Surrogate-model predictions

Q: What does estimated r²SCAN+rVV10 give for Fm-3m TaN(100) grown on Fm-3m ScN(100) (remark: this method failed a lab check: work of separation)?
A: The ideal work of separation is 4.06 J/m^2.

Task: estimate the estimated r²SCAN+rVV10 result for P-3m1 HfSe2(0001) on Pnma BiCuS2(001).
Answer: ideal work of separation 0.32 J/m^2